## Ba₂SnO₄(001) [I4/mmm] grown on CdS(101̄0) [P6₃mc]
ML-r²SCAN+rVV10 results
shortest distance across: 2.19 Å

## I41md NbP(101) on Fm-3m TiN(100)
ML-r²SCAN+rVV10 results
shortest distance across: 2.23 Å